Estimates, from a fitted model

ML-estimated indentation hardness [GPa]
Al₄FeNi₂, 11.6
Al2Co3, 5.8
B₁₃Ge₂, 23.4
In₃Mn, 1.73
tetragonal Al₂Ti₃ (space group P4/mbm), 6.8
Br₂CaO₆, 2.35
Nd₀.₉Ce₀.₁B₆, 26.9
Ca7Fe3AgAs7, 3.94
Ga₂P₅Pr₃, 5.8
EuSmKS3, 1.95
CeVSi3, 8.1
AsHfNi₃Sb₆, 5.1
AlP₂RbS₆, 2.14
tetragonal Mn₂.₁₅Ir₂.₅Ru₂.₅B₂ (space group P4/mbm), 7.0
RbP2, 1.77
Ti0.48Zr0.52B2, 23.6
orthorhombic B₄Mo₃ (space group Immm), 23.1
Mg0.96Na0.04Yb0.02SiN2O0.03, 16.7
Au₃Sc, 2.53
Y3GaTiSe7, 3.93
AlRu6, 4.20
GaFeRu2 (space group Fm-3m), 5.7
Pt₆Sn₅, 5.5
AlSe₈V₄, 4.19